According to ML-DFT (PBEsol), CsNa3Te4Ru4O24 in P21/c, monoclinic has an elastic shear modulus of 48.5 GPa.
According to ML-r2SCAN meta-GGA, Hf2CoP2 in P63/mmc has an elastic shear modulus of 100 GPa.